Estimates, from a fitted model

For each compound: ML-estimated band gap [eV]; ML-estimated Debye temperature θ_D [K]; ML-estimated formation enthalpy [eV/atom]
Sn0.92Ge0.08S2 | 2.30 230 -0.49
LiCoS2O8 | 3.07 470 -1.66
Mg2Ag2W3O12 | 3.25 320 -2.11
In2Y4Pb4S13 | 1.67 240 -1.35
CdCu0.8Ag1.2P2Te6 | 0.98 150 -0.11
RbCr3Se5 | 0.84 240 -0.87
Li2ZnGe2Se6 | 2.32 230 -0.73
orthorhombic Li2CdHf0.15Si0.85S4 (Pmn2_1) | 3.53 300 -1.17
EuV2YO8 | 3.16 420 -3.13
Ir2Sn3O3 | 0.87 280 -1.12
Cd0.56Zn0.44S0.5Se0.5 | 2.40 230 -0.83
Ca2NiWS6 | 0.92 290 -1.25
Pd0.134Rh0.536S2 | 1.00 360 -0.46
EuAg2SiS4 | 2.27 220 -1.05
LiNd6DySe11 | 1.84 240 -2.12
LuAlBr6 | 5.09 130 -1.76
ErNi2H7 | 1.90 440 -0.28
NaLiTe0.99S0.01 | 2.99 240 -1.14
Cr1.92Mo0.08S4Pb3O16 | 3.01 300 -1.66
monoclinic Hf1.9Sn0.1H3O2 (P2_1/c) | 3.32 400 -1.91
TeI0.8Cl0.2 | 1.11 130 -0.14
PdB2Se3F2 (P31m) | 1.67 190 -1.05
K2CoI4 | 2.78 120 -1.11
CaZn1.92Ni0.08Sb2 | 0.29 230 -0.52